Machine-learning estimates, not calculations

At the ML-estimated r2SCAN meta-GGA level, Te migration by the interstitial mechanism in ZrO2 (P42/nmc) (tetragonal, charge +2) shows a migration barrier of 1.54 eV.
At the estimated HSE06 hybrid DFT level, migration of the Sc_Si–V_Si pair in 3C-SiC (1- charge state) shows a migration barrier of 4.59 eV.
According to surrogate r2SCAN meta-GGA, Hf migration by the interstitial mechanism in CdTe (F-43m) (zinc-blende, charge +4) has a migration barrier of 1.42 eV.
At the ML-estimated HSE06 hybrid DFT level, interstitial As (Asᵢ) diffusion in monoclinic HfO₂ (5+ charge state) shows a migration barrier of 2.86 eV.
At the ML-r2SCAN meta-GGA level, interstitial Ag (Agᵢ) diffusion in bixbyite Sc₂O₃ (2+ charge state) shows a migration barrier of 1.64 eV.
At the ML-predicted r2SCAN meta-GGA level, vanadium migration by the interstitial mechanism in ZnTe (F-43m) (zinc-blende, charge +1) shows a migration barrier of 0.89 eV.